compound & space group & functional & remark & result \\
\hline
glassy LaScOx (La:Sc = 60:40) & - & ML-r2SCAN+rVV10 & a learned potential made the glass & energy of formation ΔE_f -3.73 eV atom⁻¹ \\
junction between BaSn0.5Ti0.5O3 and Ba0.5Sr0.5Sn0.75Ge0.25O3, coherently strained to (001)-oriented NdScO3 & - & an ML model of a dielectric-dependent hybrid + spin-orbit coupling & this method failed a lab check & VBO (BaSn0.5Ti0.5O3 relative to Ba0.5Sr0.5Sn0.75Ge0.25O3) 0.17 eV \\
S2Sc6SiTe3 & No. 12 & ML-r2SCAN+rVV10 & - & compression modulus 81 GPa \\
BaO4Ta2 & No. 57 & ML-r²SCAN & - & static relative permittivity 13.2 \\